Estimates, from a fitted model

# ML-estimated band gap energy [eV]; ML-estimated point of fusion [kelvin]; ML-estimated atomic volume Ω [Å^3]
Gd$_{0.4}$Dy$_{0.6}$PS$_{4}$ | 2.97 1300 22.9
Eu$_{3}$Re$_{2}$Hg$_{3}$Ge$_{3}$O$_{19}$ | 2.61 1300 14.06
Rb$_{4}$Ca$_{0.9}$Sr$_{0.1}$Br$_{6}$ | 6.27 940 38.2
Cd$_{4}$In$_{5}$NaTe$_{12}$ | 1.29 970 34.0
CsPb$_{0.92}$Sn$_{0.08}$I$_{3}$ (space group #62) | 1.70 760 45.9
LiMgP0.88V0.12O4 | 4.27 1400 10.25
CsLiCrO$_{4}$ | 2.66 1000 17.73
AgGe$_{0.1}$As$_{0.9}$Se$_{2}$ | 1.24 780 22.7
Sr$_{0.4}$Ba$_{5.6}$Yb$_{2}$Ti$_{4}$O$_{17}$ | 3.65 2200 14.22
Au0.2F0.8 | 2.41 430 13.95
BaIn2(V2O7)2 | 2.46 1400 15.10
Li$_{2}$GaSeS$_{2}$ | 3.30 1100 20.6
Cd$_{0.9991}$V$_{0.0009}$Se | 1.76 1500 28.1
C$_{2}$NCl$_{2}$OF | 4.25 290 17.16
RbEuBr3 | 2.96 960 38.2
CsSrSnI$_{5}$ | 2.39 770 46.1